Machine-learning estimates, not calculations

With ML-r²SCAN+rVV10, we obtain for SrSn(001) on an IrO₂(110) substrate a work of separation of 2.6 J/m².
With ML-r²SCAN+rVV10, we obtain for PrOCl(001) on a PbCl₂(100) substrate a work of separation of 0.33 J/m².
With ML-r²SCAN+rVV10, we obtain for GdVO₄(110) on a Cu₂HgSiS₄(110) substrate a work of separation of 0.5 J/m².
With ML-r²SCAN+rVV10, we obtain for F-43m CdS(110) on Fm-3m TbN(100) a work of separation of 0.75 J/m².
With ML-r²SCAN+rVV10, we obtain for F-43m GaAs(111)B on Pnma PbBr2(001) a work of separation of 0.32 J/m².
With ML-r²SCAN+rVV10, we obtain for Rh(001)/TiAl-terminated Ti₃AlC(001) (remark: this method has passed no lab check, and failed one on pairs that react) a work of separation of 5.11 J/m².
With ML-r²SCAN+rVV10, we obtain for Ta₅Si₃(110) on a Rb₂PbCl₆(110) substrate (remark: this method failed a lab check: work of separation) a work of separation of 2.31 J/m².
Calculations on I4/mmm ZrAl3(001) on P63/mcm Sc5Si3(10-10) with ML-r²SCAN+rVV10 yield a work of separation of 2.54 J/m².
With ML-r²SCAN+rVV10, we obtain for Pd₄S(110) on a ZrTe(101̄0) substrate a work of separation of 1.72 J/m².
With ML-r²SCAN+rVV10, we obtain for Y₅Si₃(0001) on a Ta₂GaC(0001) substrate a work of separation of 3.82 J/m².
Calculations on Ni(100) on a TiTc(100) substrate with ML-r²SCAN+rVV10 yield a work of separation of 4.61 J/m².
With ML-r²SCAN+rVV10, we obtain for V₆C₅(0001) on a MgCu₂(111) substrate a work of separation of 4.08 J/m².
With ML-r²SCAN+rVV10, we obtain for ZrGe(110) on a CdTe(110) substrate (remark: this method failed a lab check: work of separation) a work of separation of 1.02 J/m².
Calculations on CuBS₂(101) on a ZnSiN₂(010) substrate with ML-r²SCAN+rVV10 yield a work of separation of 1.19 J/m².
Calculations on P6/mmm YCu5(10-10) on Pbcn Rh2O3(100) with ML-r²SCAN+rVV10 (remark: this method failed a lab check: work of separation) yield a work of separation of 3.94 J/m².
With ML-r²SCAN+rVV10, we obtain for Fm-3m RbCl(110) on Cmc21 Sr2Nb2O7(010) a work of separation of 0.49 J/m².
With ML-r²SCAN+rVV10, we obtain for IrGe₄(101̄1) on a Ti₈C₅(011̄2) substrate a work of separation of 2.85 J/m².
Calculations on Fd-3m La2Hf2O7(110) on Fm-3m BaF2(110) with ML-r²SCAN+rVV10 yield a work of separation of 0.67 J/m².
Calculations on R-3m RbSmS2(11-20) on P-3m1 AgScSe2(10-10) with ML-r²SCAN+rVV10 yield a work of separation of 0.72 J/m².
With ML-r²SCAN+rVV10, we obtain for Ca₂Ta₂O₇(100) on an AlN(112̄0) substrate a work of separation of 1.65 J/m².
With ML-r²SCAN+rVV10, we obtain for Pm-3m YPd3(111) on R3m BaTiO3(11-20) (remark: this method failed a lab check: work of separation) a work of separation of 1.38 J/m².
Calculations on BaCu₂O₂(100) on a MoSe₂(0001) substrate with ML-r²SCAN+rVV10 yield a work of separation of 0.59 J/m².
With ML-r²SCAN+rVV10, we obtain for TiSe(101̄0) on a NiSi₂(111) substrate a work of separation of 1.3 J/m².
Calculations on HfC(100) on a LaOBr(001) substrate with ML-r²SCAN+rVV10 (remark: this method failed a lab check: work of separation) yield a work of separation of 0.35 J/m².
With ML-r²SCAN+rVV10, we obtain for Ga(001) on a RbLaO₂(101̄4) substrate (remark: this method failed a lab check: work of separation) a work of separation of 0.79 J/m².
With ML-r²SCAN+rVV10, we obtain for hexagonal BN(0001) on a BaHCl(001) substrate a work of separation of 0.25 J/m².
With ML-r²SCAN+rVV10, we obtain for NbAs(001) on an Ir₃Ge₇(110) substrate a work of separation of 3.79 J/m².
Calculations on LaRu₂(111) on a Cu(111) substrate with ML-r²SCAN+rVV10 yield a work of separation of 2.54 J/m².
With ML-r²SCAN+rVV10, we obtain for α-W(100) on a LaPd₃(110) substrate a work of separation of 4.25 J/m².
Calculations on Rb₂Se₃(010) on a Zn₃P₂(001) substrate with ML-r²SCAN+rVV10 yield a work of separation of 0.74 J/m².
With ML-r²SCAN+rVV10, we obtain for Lu(0001) on a GeS(100) substrate (remark: this method failed a lab check: work of separation) a work of separation of 2.28 J/m².
With ML-r²SCAN+rVV10, we obtain for Fm-3m HfB12(111) on P63/mmc BN(0001) (remark: this method failed a lab check: work of separation) a work of separation of 0.38 J/m².